{"compound": "Cr₃Al₂Ge", "space_group": "P3̄m1", "method": "ML-r²SCAN", "B0 [GPa]": 97}
{"compound": "Ca₂La₂Zn", "space_group": "Immm", "method": "ML-r²SCAN", "plasma frequency ωp [eV]": 2.51}
{"compound": "In₇ZrV₇O₂₉(CO₃)", "space_group": "Cm", "method": "ML-HSE", "estimated band gap [eV]": 4.32}
{"compound": "Y8As7P", "space_group": "F-43m", "system": "Y migration by the vacancy mechanism, charge: 3, path: the easiest", "method": "ML-r²SCAN+rVV10 on a learned potential's paths", "Em [eV]": 1.85}
{"compound": "Ca₂SnMnTe₄", "space_group": "Cm", "method": "ML-r²SCAN+rVV10", "B0 [GPa]": 35.8}
{"compound": "MgPtAl₂O₆", "space_group": "P1̄", "method": "ML-r²SCAN", "G [GPa]": 90}
{"compound": "PtAs₂(100)/InP(110)", "method": "ML-r²SCAN+rVV10 with HSE06 band edges", "valence band offset (PtAs₂ relative to InP) [eV]": 0.48}
{"compound": "Ir alloyed with O (T = 550 K)", "method": "ML-r²SCAN", "free energy of grain boundary segregation [eV]": -1.41}
{"compound": "LiAg₇Mg₁₆Ga₈S₃₂", "space_group": "I4̄2m", "method": "ML-HSEsol", "formation energy from the elements [eV per atom]": -1.14}
{"compound": "FrFe8Sn6B6O26", "space_group": "P21", "method": "ML-r²SCAN+U", "estimated band gap [eV]": 1.23}
{"compound": "Ba₄Mn₄InS₁₁", "space_group": "C2/m", "method": "ML-r²SCAN", "isotopically pure average lattice thermal conductivity at room temperature (r2SCAN, BTE) [W/(m·K)]": 1.10}
{"compound": "AsH₄CsBr₂", "space_group": "I4₁/amd", "method": "ML-r²SCAN", "electron band mass [m0]": 0.48}
{"compound": "amorphous Si83Zr15Zn2 oxide", "method": "ML-r²SCAN+rVV10", "remark": "a learned potential made the glass", "Young's modulus [GPa]": 66}
{"compound": "Li₂TiFe₃P₂O₁₂", "space_group": "P1̄", "method": "ML-r²SCAN+U", "formation energy from the elements [eV per atom]": -2.38}
{"compound": "I4/mcm Hf2Si(101) on Fm-3m SrO(100), fit 2", "method": "ML-r²SCAN+rVV10", "remark": "this method failed a lab check", "work per unit area to separate the interface into two free surfaces [J/m2]": 1.28}
{"compound": "Gd3TbGe4O14", "space_group": "R-3m", "method": "ML-r²SCAN, with HSE06's ε∞", "εs": 19.3}
{"compound": "Ba₃In₂O₇", "space_group": "I4/mmm", "system": "barium diffusion via vacancies, ion charge: 2, path: the easiest", "method": "ML-r²SCAN+U on a learned potential's paths", "Em [eV]": 1.64}
{"compound": "HfWTe", "space_group": "P4/nmm", "system": "(103) face", "method": "an ML model of the study of adsorption in HSE06 (starting from r²SCAN's structures)", "HSE06 adsorption energy of H [eV]": -0.59}
{"compound": "Cmcm La3TaO7(110) on F-43m BeTe(110)", "method": "ML-r²SCAN+rVV10 with HSE06 band edges", "valence band offset (La₃TaO₇ relative to BeTe) [eV]": -2.05}
{"compound": "RaCaNb₄O₁₂", "space_group": "P2₁", "method": "ML-r²SCAN", "ε∞ (r2SCAN)": 4.94}
{"compound": "magnesium selenite (MgSeO₃)", "space_group": "Pnma", "method": "ML-r²SCAN", "G [GPa]": 63}
{"compound": "Bi₂O₂Se(103) with a PtSi(101) overlayer", "method": "ML-r²SCAN+rVV10 with HSE06 band edges", "remark": "this method failed a lab check", "n-type barrier height [eV]": -0.37}
{"compound": "VRh₃(110)/Ru(0001) stack, coincidence cell 2", "method": "ML-r²SCAN+rVV10", "remark": "this method failed a lab check", "work per unit area to separate the interface into two free surfaces [J/m2]": 5.01}
{"compound": "YBi₂Se₄Br", "space_group": "P4/mmm", "method": "ML-r²SCAN", "remark": "without LO-TO splitting", "highest Γ-point phonon frequency [cm^-1]": 204}